amorphous 61Ta2O5–25Y2O3–14Al2O3 (mol%) by ML-r²SCAN (remark: a learned potential made the glass) → static dielectric constant ε_0 17
La2 Mo1 N5 Y1 [Cmc21] by ML-r²SCAN → compression modulus 118 GPa
film of Cmcm TiSi2(001) on R-3c Al2O3(11-23) by ML-r²SCAN+rVV10 with HSE06 band edges (remark: this method failed a lab check) → n-SBH 4.2 eV
crystalline Pt3NbN4–amorphous Al2O3 interface by ML-r²SCAN (remark: a learned potential made the glass) → unrelaxed interfacial separation energy per unit area 1.5 J/m2
amorphous Si79Al15Zr6 oxynitride with 10% N by ML-r²SCAN with HSE06's shift (remark: a learned potential made the glass; this method failed a lab check) → estimated E_Tauc 5.3 eV
amorphous 59SnO2–22TiO2–19TeO2 (mol%) by ML-r²SCAN+rVV10 (remark: a learned potential made the glass) → ΔE_f -2.0 eV atom⁻¹
In1 Np1 O6 W1 [P-31c] by ML-r²SCAN+U → effective mass (holes) 7 mₑ
B2 O6 V1 Y1 [R-3], neutral oxygen vacancy (Vac(O)), under oxygen-rich conditions by ML-r²SCAN → defect formation energy 6.4 eV
In0.8125Ga0.1875As–In0.3125Al0.6875As heterointerface grown on In0.1875Al0.1875Ga0.625As(110) by ML-HSE06 + spin-orbit coupling (remark: this method failed a lab check) → ΔE_v (In0.8125Ga0.1875As relative to In0.3125Al0.6875As) 0.6 eV
Gd1 O6 Sc1 Te1 [P312] by ML-HSE → estimated E_g 5.1 eV
F3 K1 O3 Rb2 W1 (111) [Fmm2], from the bulk band edges by ML-r²SCAN → valence band maximum below the vacuum level 5.4 eV
TiSi2/GaN(10-10) contact by ML-r²SCAN → interface energy per unit area 1.2 J/m2